# Output of a DFT surrogate for possibly hypothetical materials (not calculations)

With ML-r²SCAN+rVV10, we obtain for the Cu(100)–monolayer phosphorene interface an unrelaxed work of adhesion of 1.61 J/m2.
With ML-r²SCAN, quasi-harmonic to first order, we obtain for Na3AuGe5 (P-62m) a mean linear thermal expansion coefficient at room temperature from r2SCAN of 22.7 ×10⁻⁶ K⁻¹.
With ML-r²SCAN+U, we obtain for calcium sulfite (No. 11) an E_f of -2.39 eV/atom.
Calculations on La3Mo on amorphous HfO2 with ML-r2SCAN meta-GGA (remark: a learned potential made the glass) yield an unrelaxed W_sep of 2.97 J/m2.
Calculations on silver dissolved at low concentration in A15 tungsten with ML-r2SCAN meta-GGA yield a solution energy E_sol (elemental solute reference) of 2.36 eV.
Calculations on Nb(C4O4)F·2H2O (P21/c) with ML-HSE06 hybrid DFT yield an estimated band gap of 3.72 eV.
Calculations on the (112) Co4As5 surface (No. 116) with ML-RPBE yield a RPBE Ead(OH) of 0.19 eV.
Calculations on Er(OH)Se (No. 198) with ML-r²SCAN+rVV10 yield an E_f of -2.22 eV/atom.
With ML-r2SCAN meta-GGA, we obtain for CdGa2SiO6 (R3) a bulk modulus K of 207 GPa.
Calculations on CoSi2(111) deposited on RbI(110), coincidence cell 3 with ML-r²SCAN+rVV10 (remark: this method failed a lab check) yield an ideal work of separation of 0.31 J/m2.
Calculations on the (1-10) surface of Gd4Zr3O12 (P1) (from the bulk band edges) with ML-HSE06 hybrid DFT yield an ionization potential (IP) of 6.80 eV.
Calculations on InIrBr6 (No. 5) with ML-r²SCAN+rVV10 yield an average electron effective mass of 1.96 m_0.
With ML-r2SCAN meta-GGA, we obtain for K4PbPu3O12 (Im-3m) a mh of 1.81 m_0.
With ML-r²SCAN with HSE06 band edges, we obtain for Pb on the Bi site (PbBi) in Ga3Bi3H22C18O17 (No. 14) (in the growth that favours it most) (remark: further charges may be stable) an E_form (EF at midgap) of 0.63 eV.
Calculations on aluminum silicon oxide glass (Al0.5Si0.5O1.75) with ML-r²SCAN+rVV10 (remark: a learned potential made the glass) yield a density of 2.59 g/cm³.
Calculations on Na2Ti2SbO3(PO4)3 (P-1) with ML-r2SCAN meta-GGA yield a mh of 5.7 m_0.